Estimates, from a fitted model

For each compound: ML-estimated formation energy [eV/atom]; ML-estimated Debye temperature Θ_D [K]
Mg2Se -0.9 330
Fe5Sb3 -0.03 270
ClH2KO -1.5 270
Ag3S3Sc -0.8 210
Na4N -0.06 240
AlLi3Sb2 -0.56 320
Al2Ce3 -0.41 200
AlCs -0.02 130
cubic CoNiTi2 (Pm-3m) -0.39 360
Be0.7Cu0.3O -2.4 750
Fe2.66Al0.1862Ga0.0038O4 -1.8 570
Ga5Sr3 -0.46 270
AuGa5 -0.12 240
Er2S5Sn -1.6 300
DyFSe -3.1 280
C5O6 (P3221) -0.70 230
CCe -0.47 290
Cu3K2O4 -1.1 310
BrOSb -1.1 170
F10PdXe3 -0.80 160
GaH2 0.05 250
RbN10 0.37 230
tetragonal GdIO (P4/nmm) -3.0 200
Cd3Ti -0.05 240
orthorhombic Eu3GeH2 (Cmcm) -0.73 230
Sr2H6Ba -0.61 310
Rh2Cr3Si3 -0.50 510
Ag2F6Pt -1.4 160
Ce4P3 -1.5 260
In2Y -0.56 230
Sr(HO)2 -2.0 340
Mn2Tm -0.14 300